formula	symmetry	functional	remark	result
Pt3Sn4	R-3m	ML-r²SCAN	-	plasma frequency ωp 6.06 eV
As3Bi2Zn	I-4	ML-r²SCAN+rVV10	-	formation energy per atom 0.05 eV atom⁻¹
LuNb on amorphous SiO2	-	ML-r²SCAN	a learned potential made the glass	unrelaxed work of separation 2.88 J m-2
crystalline Mo3HfN4 gate electrode on a-HfSiO4, interfacial oxygen 7 nm⁻²	-	ML-r²SCAN	a learned potential made the glass; this method failed a lab check	effective work function of the metal on the dielectric 5.36 eV
HfTaScTe	P-6m2	ML-r²SCAN	-	formation energy per atom -0.39 eV atom⁻¹
B-terminated MoB2(0001) covered by Nb(110)	-	ML-r²SCAN+rVV10	this method failed a lab check	W_sep 5.62 J m-2
F8LiSrW	Cmc2_1	ML-r²SCAN+U	-	CBM effective mass 12.8 m_e
C6H15N3O9	P2_1	ML-HSE06	-	predicted band gap 5.71 eV
a-Al0.57Si0.43O0.219N0.997	-	ML-r²SCAN	a learned potential made the glass	static dielectric constant 9.5
Ga3Ir4PTi2	Cc	ML-r²SCAN	-	predicted band gap 0.00 eV
Ce(001) on Ga2O3(010) (β-gallia structure)	-	ML-r²SCAN+rVV10 with HSE06 band edges	-	n-type SBH 0.30 eV
Al4W11	P-1	ML-r²SCAN	-	plasma frequency ωp 3.07 eV